Surrogate-model predictions

Compound; Method; Remark; Work of separation [J/m²]
orthorhombic LaGaO3(110) with an orthorhombic Sr2Ta2O7(010) overlayer; ML-r2SCAN+rVV10; -; 1
orthorhombic Co2Si(101) with a hexagonal Re(10-10) overlayer; ML-r2SCAN+rVV10; -; 5.5
Fd-3m LaRh2(110) on P6/mmm ScB2(10-11); ML-r2SCAN+rVV10; -; 3.5
cubic ScAl3(110) with a MAX-phase Ti2AlN(0001) overlayer; ML-r2SCAN+rVV10; -; 3.6
cubic RuSi(110) with a tetragonal V5Si3(110) overlayer; ML-r2SCAN+rVV10; this method failed a lab check: work of separation; 4.4
rhombohedral Ga2O3(10-11) with a cubic HfB12(111) overlayer; ML-r2SCAN+rVV10; this method failed a lab check: work of separation; 3
Fm-3m Au(100) on P-3m1 CaZn2As2(10-11); ML-r2SCAN+rVV10; this method failed a lab check: work of separation; 1.3
Fm-3m Pt(111) on P4/mmm SrNb4O6(001); ML-r2SCAN+rVV10; -; 2.2
Pm-3m TiTc(100) on F-43m ThNiSn(100); ML-r2SCAN+rVV10; this method failed a lab check: work of separation; 3.2
Fm-3m TaC(100) on C2/m Ni3Sn4(001); ML-r2SCAN+rVV10; -; 1.8
Cmc21 MoP2(111) on Fm-3m Rb2PtCl6(110); ML-r2SCAN+rVV10; this method failed a lab check: work of separation; 0.4
palmierite-type Ba3P2O8(0001) with a cubic InSb(111)A overlayer; ML-r2SCAN+rVV10; -; 0.5